Surrogate-model predictions

estimated hybrid DFT (HSE06) gives the H-Be pair (H<sub>Si</sub>–Be<sub>Si</sub>) in 4H-carborundum (remark: shallow levels aren't counted) a charge-state transition level (+1/0) referenced to the VBM of 0.03 eV.
ML-predicted hybrid DFT (HSE06) gives the La-Be pair (La<sub>Hf</sub>–Be<sub>Hf</sub>) in monoclinic hafnium dioxide (remark: shallow levels aren't counted) a charge-state transition level (+1/0) referenced to the VBM of 0.49 eV.
surrogate hybrid DFT (HSE06) gives the Cu-Ca pair (Cu<sub>i</sub>–Ca<sub>Ga</sub>) in hexagonal gallium(III) nitride (remark: shallow levels aren't counted) a charge-state transition level (+1/0) referenced to the VBM of 1.18 eV.
ML-estimated hybrid DFT (HSE06) predicts that the Y-P pair (Y<sub>Si</sub>–P<sub>Si</sub>) in quartz (silicon dioxide) [No. 154] (remark: shallow levels aren't counted) has a charge-state transition level (0/-2) referenced to the VBM of 6.66 eV.